Surrogate-model predictions

ML-estimated HSE06 hybrid DFT gives the Ge(Ti)-Cu(Ti) associate in anatase (titanium(IV) oxide) an association energy (Cu(Ti)⁻ + Ge(Ti)⁰ ⇌ (Cu(Ti)–Ge(Ti))⁻, positive = bound) of 0.24 eV.